A fitted model's guesses for real and hypothetical materials:

We ran ML-r2SCAN on Ga2 Ir1 Sc5 (I4/mcm) and found that its bulk modulus is 86 GPa.
When Br2 O3 Rb1 Se1 Y1 (I4/m) is calculated with ML-r2SCAN, the bulk modulus is 23.1 GPa.